1. Ti3AlC2 on F-terminated diamond(111): ML-r²SCAN with HSE06 band edges (remark: this method failed a lab check) E_c − E_F at the interface 1.13 eV
2. ZnO(10-10)–ZrIr3 interface: ML-r²SCAN γ_int 0.38 J/m2
3. SiSbTe3 in R3m: ML-r²SCAN intrinsic resistivity at 300 K 55 micro-ohm cm
4. La3In2Ag8As3P3 in P2_1/m: ML-r²SCAN+rVV10 formation energy from the elements -0.59 eV per atom
5. bilayer AlBr: ML-r²SCAN+rVV10 (remark: this method failed a lab check) work of separation 0.188 J/m2
6. Ca(111)/Ti-terminated TiB2(0001) (aluminium diboride type) interface: ML-r²SCAN+rVV10 (remark: this method failed a lab check) work of separation 2.22 J/m2
7. Bi3W/a-ZrO2 gate stack: ML-r²SCAN (remark: a learned potential made the glass; this method failed a lab check) effective work function 4.34 eV
8. CuAgSnHgS4 in I-42m: ML-r²SCAN shear modulus 18.7 GPa
9. AlAsP (P fraction 0.6875)–In0.125Al0.8125Ga0.0625P heterointerface, strained to GaP (001): ML-HSE06+SOC (remark: this method failed a lab check) conduction band offset of In0.125Al0.8125Ga0.0625P with respect to AlAs0.3125P0.6875 0.07 eV
10. Ag6Si2O7(10-10) in P-3: ML-r²SCAN surface energy γ 0.61 J/m2
11. MnCo2Pd3(010) in Cmmm: an ML model of the study of adsorption in HSE06 (starting from r²SCAN+rVV10's structures) ΔE_H* (HSE06) -0.40 eV
12. tetragonal Pb2ZrTiO6(100) [perovskite (110)]/monoclinic BiVO4(110) heterostructure: ML-r²SCAN+rVV10 with HSE06 band edges valence band offset of Pb2ZrTiO6 with respect to BiVO4 0.62 eV
13. HfMn3Nb16Ga14Mo7 in Pmn2_1: ML-r²SCAN predicted bandgap 0.00 eV
14. Sr2Bi8Pt6Rh(212) in P-4m2: ML-RPBE energy of hydrogen adsorption with the revised Perdew–Burke–Ernzerhof (RPBE) functional -0.07 eV
15. KScSeS in R3m: ML-HSE06 ε_inf 5.25
16. In3Te2W3Se8 in Pc: ML-r²SCAN+rVV10 shear modulus 18.0 GPa
17. TiCuAg3F11 in P2221, at 300 K: ML-r²SCAN lattice thermal conductivity without isotope scattering 0.89 W m-1 K-1
18. film of a-Mg0.9Ge0.1O1.1 on InP: ML-r²SCAN with hybrid band edges (remark: a learned potential made the glass; this method failed a lab check) conduction band offset (CBO, Mg0.9Ge0.1O1.1 relative to InP) 1.97 eV
19. Cmcm CaTi2O4(001) on Fm-3m SrCl2(111): ML-r²SCAN+rVV10 with HSE06 band edges (remark: this method failed a lab check) E_c − E_F at the interface 1.15 eV
20. single-layer ZrS2 contacted by Co(0001): ML-r²SCAN+rVV10 unrelaxed interfacial cleavage energy 1.44 J/m2
21. amorphous Ge49S45Ga6: ML-r²SCAN+rVV10 (remark: a learned potential made the glass) formation energy per atom -0.18 eV per atom
22. Ca7Al4Zn21Ag in R-3m: ML-r²SCAN shear modulus 34.6 GPa
23. Co2Zn3Ge in Fd-3m: ML-r²SCAN mean linear CTE at 300 K 15.2 ×10⁻⁶ K⁻¹
24. melt-quenched amorphous Ca0.66La0.34: ML-r²SCAN (remark: a learned potential made the glass) formation energy per atom 0.09 eV per atom